These calculated values have been blurred a little, so none is exact.

Question: For In0.5Ga0.5As on InP(001) with Cu incorporated interstitially at the interface (areal density 1.43 × 10¹⁴ cm⁻²), what is the dopant energy in bulk In0.5Ga0.5As relative to bulk InP in approximate HSE? Answer: -0.21 eV.
The approximate HSE data give the dopant energy in bulk In0.5Al0.5As relative to bulk In0.5Ga0.5As for P substituting for As at the In0.5Al0.5As/In0.5Ga0.5As(001) heterointerface (areal density 1.44 × 10¹⁴ cm⁻²) as -0.09 eV.
For the partition energy in Si0.75Ge0.25 relative to Si of substitutional Al on Ge or Si sites at the Si0.75Ge0.25/Si(110) interface (areal density 1.19 × 10¹⁴ cm⁻²) (remark: the alloy is an ordered stand-in), approximate HSE yields about -0.25 eV.
Turning to the Sb-for-As or Sb-for-P substitution at the heterointerface of In0.5Ga0.5P on (001)-oriented GaAs (areal density 1.56 × 10¹⁴ cm⁻²), the approximate HSE dopant energy in bulk In0.5Ga0.5P relative to bulk GaAs amounts to about 0.02 eV.
Our approximate HSE estimate of the dopant energy in bulk In0.25Ga0.75As relative to bulk GaAs for Se substituting for As at the In0.25Ga0.75As/GaAs(001) heterointerface (areal density 1.56 × 10¹⁴ cm⁻²) is about -0.11 eV.
Approximate r²SCAN predicts the partitioning energy (bulk Si minus bulk Si0.75Ge0.25) for Pb_Ge or Pb_Si at the interface between Si and the Si0.75Ge0.25(001) substrate (areal density 1.66 × 10¹⁴ cm⁻²) (remark: the alloy is an ordered stand-in) to be -0.1 eV.
